{"formula": "Ga0.4375Al0.5625P/Ga0.75Al0.25P heterostructure grown on GaAs(110)", "xc": "ML-HSE06 + SOC", "remark": "this method failed a lab check", "hole barrier from the first layer into the second [eV]": -0.19}
{"formula": "Nb3Pb/aluminum nitride (000-1) Schottky junction", "xc": "ML-r2SCAN with HSE06 band edges", "remark": "this method failed a lab check", "electron barrier [eV]": 2.23}
{"formula": "melt-quenched amorphous Nb0.33Al0.3Hf0.3Sc0.07O1.98", "xc": "ML-r²SCAN", "remark": "a learned potential made the glass", "static dielectric constant": 17.0}
{"formula": "amorphous As63In23Al8Zn6 oxide", "xc": "ML-r2SCAN+rVV10", "remark": "a learned potential made the glass", "density [g/cm³]": 4.76}